Machine-learning estimates, not calculations

Al(100)/LaMg₂(100) junction
functional: ML-estimated r2SCAN+rVV10
work of interfacial separation: 2.08 J/m2

Fm-3m VN(100) on I4/mmm TiGa3(112)
functional: ML-estimated r2SCAN+rVV10
work of interfacial separation: 1.58 J/m2

Ta₄N₅(001)/LiZn(100) junction
functional: ML-estimated r2SCAN+rVV10
work of interfacial separation: 1.64 J/m2

ZrSiO₄(110)/LiNbO₃(11-20) junction
functional: ML-estimated r2SCAN+rVV10
work of interfacial separation: 1.45 J/m2

P42/nmc HfO2(101) on R-3 MgPdF6(0001)
functional: ML-estimated r2SCAN+rVV10
work of interfacial separation: 0.76 J/m2

C2/m TaAs2(10-1) on Pnma TiB(210)
functional: ML-estimated r2SCAN+rVV10
work of interfacial separation: 2.33 J/m2

Pt(110)/Pd₃Sn(111) junction
functional: ML-estimated r2SCAN+rVV10
work of interfacial separation: 3.3 J/m2

Ta₂C(0001)/Nb₃Au(110) junction
functional: ML-estimated r2SCAN+rVV10
work of interfacial separation: 4.96 J/m2